{"compound": "AuLaSrPd2", "space_group": "P4/mmm", "method": "ML-r2SCAN", "bulk modulus [GPa]": 68}
{"compound": "Hf4Zr4GeRhAu2", "space_group": "P4/nmm", "method": "ML-r2SCAN", "bulk modulus [GPa]": 136}
{"compound": "Tc5W2Ge2", "space_group": "I4/mmm", "method": "ML-r2SCAN", "bulk modulus [GPa]": 275}
{"compound": "TiZrPb2O6", "space_group": "P4mm", "method": "ML-r2SCAN", "bulk modulus [GPa]": 113}
{"compound": "Sn3Nb3Hf9C8As3", "space_group": "Pm", "method": "ML-PBEsol", "bulk modulus [GPa]": 140}
{"compound": "W3Rb4K6Fr2O15", "space_group": "P4_2/mnm", "method": "ML-r2SCAN", "bulk modulus [GPa]": 28.7}
{"compound": "IrMn3Ti4", "space_group": "Pmmm", "method": "ML-r2SCAN", "bulk modulus [GPa]": 133}
{"compound": "AlK2CsO3", "space_group": "C2/m", "method": "ML-r2SCAN", "bulk modulus [GPa]": 42.6}
{"compound": "Mn4Ni3Ge3O12Se", "space_group": "P2_1", "method": "ML-r2SCAN+U", "bulk modulus [GPa]": 109}
{"compound": "Cu3Ga4Mn9B2", "space_group": "Pmma", "method": "ML-r2SCAN", "bulk modulus [GPa]": 105}
{"compound": "Sm5CN4", "space_group": "I4/mmm", "method": "ML-r2SCAN", "bulk modulus [GPa]": 147}
{"compound": "BaCu(SnO3)F2", "space_group": "P63/m", "method": "ML-r2SCAN", "bulk modulus [GPa]": 87}
{"compound": "CoPdScC2", "space_group": "I4/mcm", "method": "ML-r2SCAN", "bulk modulus [GPa]": 190}
{"compound": "WGa18Zn18Ti3Y3", "space_group": "Immm", "method": "ML-r2SCAN", "bulk modulus [GPa]": 99}
{"compound": "Zn4Al12Rb9Cs3", "space_group": "Pm", "method": "ML-PBEsol", "bulk modulus [GPa]": 14.5}
{"compound": "Li3Ti4Pd2Pt2In3Sn", "space_group": "Cm", "method": "ML-r2SCAN+rVV10", "bulk modulus [GPa]": 131}